Machine-learning estimates, not calculations

Compound; Method; Remark; Work of separation [J/m²]
Pm-3m ThRh3(100)/P42/mnm manganese dioxide (100); estimated r2SCAN+rVV10; this method failed a lab check: work of separation; 2.8
P-4m2 InGaSb2(112) [zincblende (110)]/P-4m2 HgCdTe2(100) [zincblende (110)]; estimated r2SCAN+rVV10; -; 0.9
P63/mmc Nb2AlC(0001) on Pnma SrRuO3(100); estimated r2SCAN+rVV10; -; 3.7
Cmcm zirconium digermanide (010)/I4/mcm ditantalum silicide (211); estimated r2SCAN+rVV10; -; 3.4
I4/mcm dihafnium silicide (101)/Fm-3m nickel(100); estimated r2SCAN+rVV10; -; 4.3
Pm-3m lanthanum aluminate (100)/Fm-3m magnesium selenide (100); estimated r2SCAN+rVV10; -; 1.1
I-42d silver aluminum selenide (103)/F-43m indium phosphide (110); estimated r2SCAN+rVV10; -; 0.7
Fm-3m Au(110) on P21/c NdSe2(100); estimated r2SCAN+rVV10; this method failed a lab check: work of separation; 1.1
P63/mmc Ru2B3(10-10)/F-43m gallium antimonide (110); estimated r2SCAN+rVV10; this method failed a lab check: work of separation; 1.8
P42/mmc PtS(101) on I-42m Ag2BaGeS4(001); estimated r2SCAN+rVV10; -; 0.9
R-3m CuRhO2(10-14)/Pm-3m barium stannate (100); estimated r2SCAN+rVV10; -; 0.9
P63/mmc titanium silicon carbide (0001)/P63/mmc molybdenum diselenide (0001); estimated r2SCAN+rVV10; this method failed a lab check: work of separation; 2.1
P63/mmc cobalt(0001)/Fd-3m ZrMo2(111); estimated r2SCAN+rVV10; -; 4.8
P6/mmm yttrium disilicide (11-20)/Pnma BaCu2S2(100); estimated r2SCAN+rVV10; this method failed a lab check: work of separation; 1.9
B-terminated tantalum diboride (0001)–titanium nitride (001) interface; estimated r2SCAN+rVV10; this method has passed no lab check, and failed one on pairs that react; 2
Cmc21 SrBi2Ta2O9(100) on Ibam SiS2(010); estimated r2SCAN+rVV10; -; 0.3
Cmce cobalt digermanide (110)/P63mc indium nitride (11-20); estimated r2SCAN+rVV10; this method failed a lab check: work of separation; 2.2
Im-3m iron(100)/Pbcn divanadium carbide (110); estimated r2SCAN+rVV10; -; 4.9
I4/mcm CuAl2(110) on I4/mcm Ta2Si(112); estimated r2SCAN+rVV10; -; 4.2
Cmcm HfGe2(010) on Fm-3m NaCl(100); estimated r2SCAN+rVV10; this method failed a lab check: work of separation; 0.3
R-3m PtCoO2(0001)/P63/mmc niobium diselenide (0001); estimated r2SCAN+rVV10; -; 3
P-3m1 SrMg2As2(0001) on P21/m HfSe3(101); estimated r2SCAN+rVV10; -; 0.7
Pm-3m scandium trialuminide (100)/P-3m1 CaZn2As2(10-11); estimated r2SCAN+rVV10; this method failed a lab check: work of separation; 1.2
P4/mmm iron platinum (001)/P63/mmc manganese telluride (0001); estimated r2SCAN+rVV10; this method failed a lab check: work of separation; 1.9